Approximate values: calculated results with some random noise added.

The approximate HSE number for the Eb (energy cost of separating the pair) for neutral pair from neutral constituents of In on Ga's site next to Mg on Ga's site in wurtzite GaN (P63mc) (remark: a level of In_Ga–Mg_Ga(0) may be missing) is about 0.07 eV.
Next is Si dissolved in Pt at 450 K, where approximate r²SCAN puts the most negative segregation energy at about -1.62 eV.
According to approximate HSE, the migration energy (Em) for three-dimensional transport for hydrogen hopping between interstitial positions in bixbyite yttrium oxide (q=-1) (remark: The lowest form's or the saddle's largest moves, in the smaller cell and then in HSE06, add up to over 0.8 Å, so HSE06's value is less sure) equals 1.61 eV.
At the approximate r2SCAN (VASP, relaxed) level, the shift in the Schottky barrier for electrons for the B-doped a-Ti0.50Si0.50/Si contact (sample 1, dopant on Si site 1 in plane 5, with 4 Si neighbors) is about 0.8 eV.
Result for the InSe (0001) [P63/mmc]/Li3P (0001) interface, approximate r2SCAN+rVV10 with HSE06 band edges level, conduction-band edge of the film above that of the substrate: about -0.92 eV.
The approximate HSE functional places the Eb (energy cost of separating the pair) for Na_Zn (q = -1) + S_O (q = +2) -> (Na_Zn–S_O) (q = +1) for the sodium-sulfur pair (Na_Zn–S_O) in wurtzite zinc oxide (remark: a level of Na_Zn may be missing; the host may rearrange around S_O(+2)) at 1.60 eV.
